Learned estimates of DFT results (not first-principles results).

Formula  Symmetry  Case  Functional  Remark  Result
TiRu–ZnO(10-10) interface  -  -  ML-r2SCAN with HSE06 band edges  this method failed a lab check  ΦBn -0.18 eV
monoclinic ruthenium arsenide (Ru₂As₃)  C2/m  (001) slab  ML-r2SCAN  -  surface energy per unit area 1.17 J/m^2
Ru9Zn7Te8  Fm-3m  -  ML-r2SCAN  -  plasma frequency ωp 1.52 eV
Ge₁₀Se₇₁Sn₁₉ glass  -  -  ML-r2SCAN+rVV10  a learned potential made the glass  Young's modulus 17.9 GPa
As₇₈Ga₂₂ glass  -  -  ML-r2SCAN+D3  a learned potential made the glass  predicted bandgap energy with band tails omitted 1.52 eV
Y6Tl9FeB3Se20  P-1  -  ML-r2SCAN+rVV10  -  mh 4.2 m_0
amorphous Y₀.₈Ti₀.₂O₁.₁₆N₀.₂₉/4H-SiC stack  -  -  ML-r2SCAN with hybrid band edges  a learned potential made the glass; this method failed a lab check  conduction band offset Ec(Y₀.₈Ti₀.₂O₁.₁₆N₀.₂₉) − Ec(4H-SiC) -0.13 eV
rhombohedral ZnSn(SO₄)₃  R3c  -  ML-r2SCAN+rVV10  -  bulk elastic modulus 69 GPa
triclinic RbNa₂PuMn₂Ni₄F₁₈  P1  -  ML-r2SCAN+U  -  mh 23.0 m_0
monoclinic K₂MoO₂F₄  Cm  -  ML-HSE06  -  predicted band gap 5.19 eV
tetragonal intermetallic YNi₉Ga₂  P4/mmm  (113) slab  ML-r2SCAN  -  surface energy per unit area 1.85 J/m^2
ScGa2N3  I4/mmm  -  ML-HSE06  -  predicted band gap 1.80 eV
BaRh2Au2  P4/nmm  (104) surface  ML-r2SCAN  -  surface energy per unit area 0.95 J/m^2
PtSe₂ monolayer contacted by Cr(100)  -  -  ML-r2SCAN+rVV10 with HSE06 band edges  this method failed a lab check  ΦBn 1.59 eV
orthorhombic strontium copper germanide (SrCuGe)  Pnma  copper–strontium anti-site defect pair, charge: 0  ML-r2SCAN  -  total energy change on exchanging the positions of two nearby atoms 2.64 eV
tetragonal TiAlN₂(001) [rock salt (100)]/tetragonal KN₃(112) interface  -  -  ML-r2SCAN+rVV10  this method failed a lab check  interface separation energy 0.75 J/m^2
triclinic beryllium aluminum oxide (Be₃Al₄O₉)  P-1  -  ML-r2SCAN  -  E_f -3.12 eV/atom
Y4Al5P3Se2S7  Pmm2  -  ML-r2SCAN  -  mh 1.00 m_0
trigonal intermetallic Cu₅Sn₄Bi₂  P-3m1  -  ML-HSE06  -  predicted band gap 0.00 eV
cubic lanthanum ruthenium antimonide (LaRu₄Sb₁₂)  Im-3  -  ML-r2SCAN  without LO-TO splitting  ω_max(Γ) 219 cm⁻¹
orthorhombic rubidium selenide (Rb₂Se₅)  Pbcn  -  ML-HSE06  -  predicted band gap 1.76 eV
orthorhombic lead zirconate  -  Co substituting for Zr, in the growth regime where the defect forms most readily  ML-r2SCAN with HSE06 band edges  further charges may be stable  E_form (EF at midgap) 0.29 eV
Ti₀.₆Hf₀.₁₈Si₀.₁₂La₀.₁O₁.₉₅ glass  -  -  ML-r2SCAN with HSE06's shift  a learned potential made the glass; this method failed a lab check  predicted E_Tauc 4.23 eV
hexagonal K₃Se₂S  P-62m  -  ML-r2SCAN, without spin-orbit coupling, averaged at 300 K, over all directions  -  avg. mh* 2.04 m_0